crystal; space group; case; theory; remark; result
Ca (100)/AlGa3N4 (010) [wurtzite (11-20)]; -; -; ML-r²SCAN+rVV10; this method failed a lab check; work of separation 1.91 J/m²
monoclinic KNaGdScS4; P21/m; -; ML-r²SCAN; without LO-TO splitting; highest zone-center phonon 324 cm-1
triclinic LaSm3Si2N4Cl4O2; P1; at 300 kelvin; ML-r²SCAN; -; isotopically pure lattice thermal conductivity 1.70 W/(m K)
PtAl2 on a BeTe (001) substrate; -; -; ML-r²SCAN; -; interface energy 1.01 J/m²
AlNbO4; Cmmm; -; ML-r²SCAN+U; without LO-TO splitting; highest zone-center phonon 850 cm-1
monoclinic Mn2Fe3Sb4; C2/m; -; ML-r²SCAN; -; formation energy 0.02 eV/atom
trigonal W18MoS35; P3m1; -; ML-r²SCAN+rVV10; -; electron effective mass 0.97 m_e
hexagonal Ta2VCr3; P63/mmc; -; ML-r²SCAN; -; predicted band gap 0.00 eV